At the ML-r²SCAN+rVV10 level, LiMgAl2SbTe3 (No. 8) shows an estimated bandgap energy of 1.94 eV.
At the ML-r²SCAN+rVV10 level, Sr2SeBr2 (No. 166) shows an estimated bandgap energy of 3.71 eV.